Rough figures, taken from calculations and perturbed at random

Compound & Space group & System & Method & Remark & Result \\
\hline
HfZrO4 & Pc & complex of a single O vacancy and Ga substituting for Hf at nearest-neighbour separation, an ordered alloy & approximate HSE06 & - & fixed-charge binding energy (q = -2) 1.65 eV \\
alpha-GaN & - & complex of substitutional indium on the gallium sublattice and substitutional tin on the gallium sublattice & approximate HSE06 & - & binding energy (positive if they attract) (between neutral defects) -0.06 eV \\
monoclinic HfO2 & P21/c & Nb on Hf's site next to interstitial N & approximate HSE06 & Nb_Hf–N_i can rearrange into a lower defect & thermodynamic charge transition level (+2/0) from the valence band 1.62 eV \\
wurtzite AlN & P63mc & single Zn atom replacing Al as a nearest neighbour of the H interstitial & approximate HSE06 & - & ε(+1/0) referenced to the valence band edge -0.07 eV \\
monoclinic ZrO2 & P21/c & Ge on Zr's site next to Ta on Zr's site & approximate HSE06 & - & fixed-charge binding energy (q = +2) -0.09 eV \\
zinc-blende GaAs & F-43m & nearest-neighbour configuration of substitutional Zn on the Ga site and a vacancy left by a missing Ga atom & approximate HSE06 & Zn_Ga–v_Ga(0) can rearrange into a lower defect; the host may rearrange around Zn_Ga–v_Ga(0); the host may rearrange around Zn_Ga–v_Ga(-1); Zn_Ga–v_Ga can rearrange into a lower defect & transition level above valence band (0/-1) 0.36 eV \\
zinc-blende ZnS & - & Ga_i in the +3 charge state & approximate HSE06 & - & energy barrier for diffusion (excluding formation) (in all three dimensions) 2.04 eV \\
bixbyite In2O3 & Ia-3 & interstitial H next to interstitial O & approximate HSE06 & - & energy of the +1/-1 transition below the conduction band bottom 1.14 eV \\
alpha-Al2O3 & R-3c & complex of an empty Al lattice site and substitutional Y on the Al site at nearest-neighbour separation & approximate HSE06 & Y_Al–v_Al(+2) can rearrange into a lower defect; the host may rearrange around Y_Al–v_Al(+2); Y_Al–v_Al(+1) can rearrange into a lower defect; the host may rearrange around Y_Al–v_Al(+1); Y_Al–v_Al can rearrange into a lower defect & ε(+2/+1) measured down from the conduction band edge 7.47 eV \\
4H-SiC & - & Al_Si-C_Si pair & approximate HSE06 & - & ε(0/-1) above the valence band maximum 0.35 eV \\
cubic BN & - & magnesium at a boron site paired with a H_i interstitial & approximate HSE06 & - & complex binding energy for total charge -2 0.35 eV \\
InP & - & substitutional Ti on the In sublattice diffusing with a In vacancy in charge state -2, zinc-blende & approximate r2SCAN & - & migration barrier (in all three dimensions) 1.5 eV \\
alpha-quartz SiO2 & - & phosphorus substituting for silicon beside boron in place of one silicon atom & approximate HSE06 & - & pair binding energy (B_Si(-1) + P_Si(+1) → B_Si–P_Si(0)) 1.69 eV \\